Rough figures, taken from calculations and perturbed at random.

[approximate HSE06] The transition level above valence band (0/-1) for a silicon–nitrogen divacancy (v_Si–v_N) in beta-silicon nitride is about 1.13 eV.
The approximate PBE0 data give the transition level above valence band (0/-1) for a vacancy–S defect pair (v_O–S_O) in low quartz (silica) as 8.2 eV.
As for Mo₀.₇₅W₀.₂₅S₂/ZrSSe bilayer, the electron barrier from the lower sheet into the upper with approximate r²SCAN+rVV10 with HSE06 band edges comes out at 1.2 eV.
The approximate r2SCAN functional places the upper bound on the migration barrier (in all three dimensions) for Au migration by the interstitial mechanism in HfO2 (Pca21, polar orthorhombic, charge -1) (remark: In r2SCAN a form with the displaced host atom further from the guest, or the host further rearranged, lies up to 0.1 eV below the lowest compact form) at 2.28 eV.
In this work, the segregation energy per defect for a Σ11(113) copper grain boundary containing interstitial carbon at position 1 in a 2-fold supercell at the approximate r2SCAN level is about -1.0 eV.
The lowest energy found relative to the nearest pair (charge 0, 3.75 Å apart) that approximate r2SCAN assigns to a vacancy–Mg defect pair (v_O–Mg_Zr) in m-zirconia is 1.02 eV.
Checked the approximate r²SCAN (Ansatz, on a learned potential's structure, mesh ang: 32) segregation energy per defect for a Σ5(310) Mo grain boundary with S at interstitial sites 1 and 3 and got -2.46 eV.
Result for Ge on Zr's site next to Y on Zr's site in monoclinic ZrO2 (P21/c), approximate r2SCAN level, binding energy (positive if they attract) (Ge_Zr(-2) + Y_Zr(-1) → Ge_Zr–Y_Zr(-3)): -0.32 eV.
Method: approximate r²SCAN with HSE06 band edges; property: hole barrier; structure: the PdIn/Ga₂AsSb(110) contact (remark: this method failed a lab check: a barrier's change between two contacts on one III–V crystal; this method failed a lab check: a barrier's change between two nitrides or other such compounds on Si or Ge); value: 0.2 eV.
With the approximate HSE06 functional, the metastable transition level above valence band (+1/0) for an O–Hf defect pair (Oᵢ–Hf_Zr) in monoclinic zirconia (P2₁/c) works out to 0.96 eV.
Question: For N on O's site next to N on O's site in alpha-SnO (P4/nmm), what is the binding energy (positive if they attract) (Fermi level at the valence band's top) in approximate HSE06? Answer: about -0.25 eV.
For the migration barrier (within the (1 0 0) plane) of migration of the H interstitial in hafnium oxide (HfO₂) (P2₁/c, monoclinic, -1 charge state) (remark: The r2SCAN search in the smaller supercell gave a path whose top lies 0.5 eV above this path's highest saddle in that same cell), approximate HSE06 yields about 1.6 eV.
Result for interfacial Mn occupying Al or Ga lattice sites in the Al₀.₅Ga₀.₅As/GaAs(001) heterostructure (1.56·10¹⁴ at./cm²), approximate r2SCAN level, segregation energy (from the interior of GaAs): about 0.0 eV.
For PtSe2 on Bi2Te2Se, the electron barrier from the lower sheet into the upper at the approximate r²SCAN+rVV10 with HSE06 band edges level of theory is about 1.1 eV.
